Neural-network predictions for possibly hypothetical materials (not simulated directly):

Calculations on BaLaZr₄Co₁₈ (Cmcm, No. 63) with ML-r2SCAN meta-GGA yield a plasma frequency of 2.21 eV.
Calculations on Co2MoO4(TeO3) (R3) with ML-r2SCAN+U yield a bulk modulus of 45.3 GPa.